Predictions of a model fitted to DFT for known or invented materials

We ran ML-DFT (r2SCAN) on K2IrN2(21-30) surface (P-3m1) and found that its workfunction is 1.99 eV.
When AuZr6N3(100) surface (P2_1/m) is calculated with ML-DFT-LDA, the workfunction is 3.96 eV.
When InIr(141) surface (Immm) is calculated with ML-DFT (r2SCAN), the workfunction is 4.55 eV.
When YPt5Ge2(100) surface (Immm) is calculated with ML-DFT (r2SCAN), the workfunction is 4.68 eV.
We ran ML-DFT (PBEsol) on La2Pt4B(10-1) surface (P2_1/m) and found that its workfunction is 3.28 eV.
When Mg6In3Fe6Pd4(10-10) surface (P6/mmm) is calculated with ML-DFT (r2SCAN), the workfunction is 3.98 eV.
We ran ML-r²SCAN+rVV10 on La9MgZn3Ge3Te20(111) surface (I4/mcm) and found that its workfunction is 4.31 eV.
We ran ML-DFT (r2SCAN) on the (032) surface of Zr3Cr3Si3H2 (Pmmn) and found that its workfunction is 4.06 eV.
We ran ML-DFT (r2SCAN) on FeRu2(PaO4)3(10-11) surface (R-3c) and found that its workfunction is 5.06 eV.
We ran ML-DFT (r2SCAN) on Ba8PtAu2(11-2) surface (C2/m) and found that its workfunction is 2.38 eV.
When Hf5Pb3(100) surface (I-42m) is calculated with ML-DFT (PBEsol), the workfunction is 3.93 eV.
We ran ML-DFT (r2SCAN) on the (10-10) surface of BaY4MgSe6 (P-3m1) and found that its workfunction is 2.94 eV.
We ran ML-DFT (r2SCAN) on Mg3Ag2Ga2(001) surface (Immm) and found that its workfunction is 3.71 eV.
When BaNiMg6(111) surface (P4/mmm) is calculated with ML-DFT (r2SCAN), the workfunction is 3.05 eV.
When La2Y3Zn2GaIr3(20-21) surface (P-6m2) is calculated with ML-DFT (r2SCAN), the workfunction is 3.17 eV.
We ran ML-DFT (r2SCAN) on Pd5GePa(111) surface (P4/mmm) and found that its workfunction is 4.21 eV.